Approximate values from a learned model (not simulated directly)

## monoclinic Zn2Al5 (C2/c)
ML-r²SCAN results
shear modulus: 29.3 GPa

## trigonal NaSr3Lu(PO4)3F (P-3)
ML-r²SCAN results
shear modulus: 41.6 GPa

## CH7F5N4Zr (Pnma)
ML-r²SCAN results
shear modulus: 12.8 GPa

## monoclinic Sc17Bi8F27 (Cm)
ML-r2SCAN+rVV10 results
shear modulus: 23.1 GPa